According to ML-r2SCAN, TiIr₂Ge (No. 225) has an abs. cross section per particle volume (small sphere in water, 700–1350 nm) of 4.0 μm²/μm³.